Rough figures, taken from calculations and perturbed at random.

As for Hf on the Al site adjacent to Zr on the Al site (HfAl–ZrAl) in corundum (alumina), the double acceptor level (-1/-2) above Ev with approximate r²SCAN comes out at 7.1 eV.
For C on the Al site adjacent to Si on the Al site (CAl–SiAl) in alpha-alumina (R-3c) (remark: C_Al–Si_Al(-2) has rearranged away from the named sites; the host may rearrange around C_Al–Si_Al(-2); C_Al–Si_Al(-3) has rearranged away from the named sites; the host may rearrange around C_Al–Si_Al(-3)), approximate r²SCAN gives the triple acceptor level (-2/-3) above Ev as 5.4 eV.
Using approximate r²SCAN, we find that the transition level (+2/0) above Ev for F on the O site adjacent to F on the O site (FO–FO) in periclase (magnesium oxide) is 5.49 eV.
With approximate r²SCAN, the transition level (-1/-4) above Ev for Zr on the Hf site adjacent to a Hf-site vacancy (ZrHf–VHf) in baddeleyite-type hafnium oxide (remark: the host may rearrange around Zr_Hf–v_Hf(-1); Zr_Hf–v_Hf(-4) may not be converged) is about 1.22 eV.
Using approximate HSE, we find that the transition level (-1/-3) above Ev for In on the Sn site adjacent to a Sn-site vacancy (InSn–VSn) in α-tin monoxide is about 0.58 eV.
The table lists the approximate r²SCAN acceptor level (0/-1) above Ev for S on the O site adjacent to Ti on the Hf site (SO–TiHf) in monoclinic hafnium oxide as 3.11 eV.
Result for S on the O site adjacent to Sn on the Zn site (SO–SnZn) in wurtzite zinc oxide (P6_3mc), approximate PBE0 level, transition level (+2/0) above Ev: about 2.73 eV.
The entry for an As antisite on the Ga site adjacent to a H interstitial defect (As_Ga–H_i) in ZB gallium arsenide records the approximate r²SCAN transition level (+1/-1) above Ev as about 0.96 eV.
The approximate HSE result for the transition level (+4/+3) above Ev of N on the O site adjacent to N on the O site (NO–NO) in B1 magnesium oxide (remark: N_O–N_O(+4) may not be converged) is 0.3 eV.
In the case of Mg on the In site adjacent to a F interstitial defect (Mg_In–F_i) in cubic indium oxide (remark: Mg_In–F_i can rearrange into a lower defect), the double acceptor level (-1/-2) above Ev from approximate PBE0 is about 2.70 eV.
When La on the Zr site adjacent to Sc on the Zr site (LaZr–ScZr) in m-zirconia (remark: the host may rearrange around La_Zr–Sc_Zr(0)) is treated with approximate r²SCAN, the transition level (0/-2) above Ev is about 0.99 eV.
In approximate HSE, the double donor level (+2/+1) above Ev associated with S on a lattice site adjacent to Si on a lattice site (SC–SiC) in cubic diamond (carbon) is 2.86 eV.
We consider Al on Sn's site in rutile SnO2 (P42/mnm), for which the approximate PBE0 donor level (+1/0) above Ev is about 0.3 eV.
Turning to F on the O site adjacent to a Hf-site vacancy (FO–VHf) in HfO2 (hafnium oxide) (Pca2_1) (remark: F_O–v_Hf(+1) can rearrange into a lower defect; the host may rearrange around F_O–v_Hf(+1); the host may rearrange around F_O–v_Hf(0); F_O–v_Hf can rearrange into a lower defect), the approximate PBE0 donor level (+1/0) above Ev amounts to about 1.77 eV.
Approximate HSE predicts the transition level (+4/+1) above Ev for As on the Ge site adjacent to N on the O site (AsGe–NO) in tetragonal germanium dioxide (remark: As_Ge–N_O(+4) has rearranged away from the named sites; As_Ge–N_O(+4) may not be converged) to be about 0.6 eV.
With exchange and correlation described by approximate HSE, the transition level (+1/-1) above Ev for F on the O site (FO) in hexagonal lanthanum oxide is 4.83 eV.
According to approximate PBE0, the transition level (0/-2) above Ev for Y on the Hf site adjacent to a H interstitial defect (Y_Hf–H_i) in monoclinic hafnium oxide equals about 5.59 eV.
The transition level (+3/+1) above Ev for Mg on the Si site adjacent to a Si antisite on the N site (MgSi–SiN) in beta-silicon nitride, according to approximate r²SCAN, is about 1.32 eV.
